Machine-learning estimates, not calculations

Task: estimate the ML-predicted hybrid DFT (HSE06) result for As on N's site next to Mg on Al's site in wurtzite AlN in P63mc.
Answer: pair binding energy (positive means attraction) for (As_N-Mg_Al)′ from As_N× + Mg_Al′ -0.12 eV

Q: What does estimated hybrid DFT (HSE06) give for a defect pair of a substitutional As atom and a Cu interstitial in diamond cubic silicon?
A: The pair binding energy (positive means attraction) for (As_Si-Cuᵢ)•• from As_Si• + Cuᵢ• is -0.42 eV.

Q: What does estimated hybrid DFT (HSE06) give for a defect pair of Ag substituting for Ga and Sn substituting for Ga in wurtzite gallium nitride?
A: The pair binding energy (positive means attraction) for Fermi energy at the valence band edge is -0.07 eV.

Q: What does surrogate hybrid DFT (HSE06) give for W on In's site next to W on In's site in bixbyite In2O3 in Ia-3?
A: The pair binding energy (positive means attraction) for (W_In-W_In)•••• from W_In••• + W_In••• + 2 e⁻ is -0.97 eV.

Task: estimate the surrogate hybrid DFT (HSE06) result for a defect pair of B substituting for W and Zn substituting for W in 2H-tungsten disulfide in P6₃/mmc.
Answer: pair binding energy (positive means attraction) for (B_W-Zn_W)× from B_W× + Zn_W× 0.8 eV

Task: estimate the estimated hybrid DFT (HSE06) result for a defect pair of a C interstitial and a Co interstitial in fluorite calcium fluoride.
Answer: pair binding energy (positive means attraction) for (Cᵢ-Coᵢ)′ from Cᵢ′ + Coᵢ× 0.71 eV

Task: estimate the ML-hybrid DFT (HSE06) result for a defect pair of Fe substituting for Zr and a Co interstitial in HZO (HfZrO₄) in Pc (an ordered alloy).
Answer: pair binding energy (positive means attraction) for (Fe_Zr-Coᵢ)′′′ from Fe_Zr′′ + Coᵢ′ 0.57 eV

Q: What does surrogate hybrid DFT (HSE06) give for a defect pair of Li substituting for Sn and the Sn self-interstitial in rutile tin dioxide?
A: The pair binding energy (positive means attraction) for (Li_Sn-Snᵢ)• from Li_Sn′′′ + Snᵢ•••• is 5.92 eV.

Task: estimate the estimated hybrid DFT (HSE06) result for a defect pair of a Na interstitial and a Na interstitial in c-boron nitride.
Answer: pair binding energy (positive means attraction) for (Naᵢ-Naᵢ)• from Naᵢ× + Naᵢ• 0.61 eV

Q: What does ML-estimated hybrid DFT (HSE06) give for a defect pair of Ca substituting for In and O substituting for As in CuAu-I ordered GaInAs₂ (an ordered alloy)?
A: The pair binding energy (positive means attraction) for neutral pair from neutral constituents is 1.8 eV.

Q: What does ML-hybrid DFT (HSE06) give for a defect pair of N substituting for O and a Cr interstitial in hafnium oxide (HfO₂) in Pca2₁?
A: The pair binding energy (positive means attraction) for (N_O-Crᵢ)• from N_O′ + Crᵢ•• is 1.17 eV.

Q: What does estimated hybrid DFT (HSE06) give for Na on Si's site next to Na on Si's site in β-Si3N4 in P63/m?
A: The pair binding energy (positive means attraction) for (Na_Si-Na_Si)′′′′′ from Na_Si′′′ + Na_Si′′ is -1.44 eV.

Task: estimate the ML-estimated hybrid DFT (HSE06) result for a defect pair of Nb substituting for Ga and Re substituting for Ga in β-gallium oxide in C2/m.
Answer: pair binding energy (positive means attraction) for (Nb_Ga-Re_Ga)•••• from Nb_Ga•• + Re_Ga•• -1.28 eV

Q: What does ML-estimated hybrid DFT (HSE06) give for a defect pair of As substituting for Al and a Cu interstitial in alpha-alumina in R3̄c?
A: The pair binding energy (positive means attraction) for Fermi energy at mid-gap is 0.69 eV.

Q: What does ML-estimated hybrid DFT (HSE06) give for a defect pair of a Si vacancy and a Cu interstitial in zircon-type hafnium silicate?
A: The pair binding energy (positive means attraction) for Fermi energy at mid-gap is 4.08 eV.

Task: estimate the ML-predicted hybrid DFT (HSE06) result for Mg on Zr's site next to Mo on Zr's site in monoclinic ZrO2 in P21/c.
Answer: pair binding energy (positive means attraction) for Fermi energy at mid-gap 1.06 eV

Q: What does ML-estimated hybrid DFT (HSE06) give for a defect pair of Ge substituting for Si and a Na interstitial in 4H-silicon carbide?
A: The pair binding energy (positive means attraction) for Fermi energy at the valence band edge is 0.09 eV.

Q: What does ML-estimated hybrid DFT (HSE06) give for a defect pair of Sn substituting for Si and W substituting for Zr in zirconium silicate (ZrSiO₄) in I4₁/amd?
A: The pair binding energy (positive means attraction) for neutral pair from neutral constituents is 0.26 eV.

Task: estimate the estimated hybrid DFT (HSE06) result for a defect pair of F substituting for O and Ni substituting for Y in cubic yttrium oxide in Ia3̄.
Answer: pair binding energy (positive means attraction) for (F_O-Ni_Y)× from F_O• + Ni_Y′ 0.79 eV

Q: What does ML-estimated hybrid DFT (HSE06) give for a defect pair of Sb substituting for Be and Sr substituting for Be in wurtzite beryllium oxide in P6₃mc?
A: The pair binding energy (positive means attraction) for Fermi energy at the valence band edge is -1.02 eV.

Task: estimate the ML-predicted hybrid DFT (HSE06) result for Al on B's site next to Ga on B's site in cubic BAs in F-43m.
Answer: pair binding energy (positive means attraction) for Fermi energy at the valence band edge -0.12 eV

Q: What does ML-predicted hybrid DFT (HSE06) give for a defect pair of a substitutional Bi atom and a substitutional Te atom in diamond-cubic germanium?
A: The pair binding energy (positive means attraction) for Fermi energy at the conduction band edge is 0.33 eV.

Q: What does estimated hybrid DFT (HSE06) give for Ti on W's site next to interstitial Cl in 2H-WSe2 in P63/mmc?
A: The pair binding energy (positive means attraction) for neutral pair from neutral constituents is 1.92 eV.

Q: What does ML-hybrid DFT (HSE06) give for a defect pair of Ag substituting for In and Sn substituting for Ga in IGZO (InGaZnO₄) in P2/m (an ordered alloy)?
A: The pair binding energy (positive means attraction) for (Ag_In-Sn_Ga)× from Ag_In′ + Sn_Ga• is 0.42 eV.

Q: What does ML-estimated hybrid DFT (HSE06) give for a defect pair of Sb substituting for Ga and a Ni interstitial in cubic gallium phosphide?
A: The pair binding energy (positive means attraction) for (Sb_Ga-Niᵢ)•• from Sb_Ga•• + Niᵢ× is 0.08 eV.

Q: What does surrogate hybrid DFT (HSE06) give for a defect pair of B substituting for Ga and S substituting for As in zinc-blende gallium arsenide?
A: The pair binding energy (positive means attraction) for neutral pair from neutral constituents is -0.27 eV.

Task: estimate the ML-estimated hybrid DFT (HSE06) result for a defect pair of C substituting for O and an O vacancy in periclase (magnesium oxide).
Answer: pair binding energy (positive means attraction) for neutral pair from neutral constituents 1.41 eV

Q: What does ML-predicted hybrid DFT (HSE06) give for a defect pair of Cu substituting for La and W substituting for La in hexagonal lanthanum oxide?
A: The pair binding energy (positive means attraction) for (Cu_La-W_La)′′′′′ from Cu_La′′ + W_La′′′ is -0.16 eV.

Q: What does ML-predicted hybrid DFT (HSE06) give for Ga on Zn's site next to Zr on Zn's site in wurtzite ZnO in P63mc?
A: The pair binding energy (positive means attraction) for Fermi energy at mid-gap is -0.87 eV.

Task: estimate the ML-estimated hybrid DFT (HSE06) result for Sb on Ge's site next to interstitial Be in rutile GeO2 in P42/mnm.
Answer: pair binding energy (positive means attraction) for (Sb_Ge-Beᵢ)• from Sb_Ge• + Beᵢ•• + 2 e⁻ 0.02 eV

Q: What does estimated hybrid DFT (HSE06) give for a defect pair of Nb substituting for Si and a F interstitial in low quartz (silica)?
A: The pair binding energy (positive means attraction) for Fermi energy at the conduction band edge is -0.03 eV.

Q: What does ML-estimated hybrid DFT (HSE06) give for a defect pair of Mg substituting for Sr and a Cu interstitial in tetragonal strontium titanate in I4/mcm?
A: The pair binding energy (positive means attraction) for neutral pair from neutral constituents is 0.31 eV.